compound; symmetry; method; density of electronic states at εF [per eV per atom]
SrW2Si2; #139; ML-r2SCAN; 0.371
Ta2N; #62; ML-r2SCAN; 0.386
Pt6Ge2Si; #189; ML-r2SCAN; 0.196
BaFeSc3; #221; ML-r2SCAN; 0.72
Cs4Se; #114; ML-r2SCAN; 0.502
CaSc2; #194; ML-r2SCAN; 0.88
CoPd2Pt; #139; ML-r2SCAN; 0.82
HfTi2In3Pd3; #189; ML-r2SCAN; 0.449
Ti4C2InSb; #187; ML-r2SCAN; 0.426
Ta2Co21B6; Fm-3m; ML-r2SCAN; 0.74
Ba5Ag2Au; #187; ML-r2SCAN; 0.82
Sb3Ru2Au; #65; ML-r2SCAN; 0.440
SrAgAs2; #63; ML-r2SCAN; 0.318
MgNb3Cr3In11; #221; ML-r2SCAN; 0.357
RhIrIn2; P4/mmm; ML-r2SCAN; 0.393
AgHf3N4; #221; ML-r2SCAN; 0.157
Pd2PtNi3Ge4; #115; ML-r2SCAN; 0.336
Ba8Er4Cr3GaIr2Rh6; #8; ML-r²SCAN+rVV10; 0.499
V2Pd2F; #42; ML-r2SCAN; 0.638
SrYSn2Ni8; #160; ML-r2SCAN; 0.77
Tb2Co3Ge5; #72; ML-r2SCAN; 0.469
Sr3YTi4O12; #6; ML-r²SCAN+U; 0.156
La2Ni3IrAs4; #115; ML-r2SCAN; 0.382
NbVMnNi9; #69; ML-r2SCAN; 0.556
La3Zn4; #12; ML-r2SCAN; 0.86
La2Ni2Zn; #15; ML-r2SCAN; 0.675
Mn3Ga8Cu3Ir4; P4/mmm; ML-r2SCAN; 0.313
Sc2Mn12BWAu12; #160; ML-r2SCAN; 0.446
TaMn2Pd9; #123; ML-r2SCAN; 0.519
Sr3YZn10Ge2; #156; ML-r2SCAN; 0.373
LuIr2Pd2; I4/mmm; ML-r2SCAN; 0.74
Pt2AuZn2; #127; ML-r2SCAN; 0.272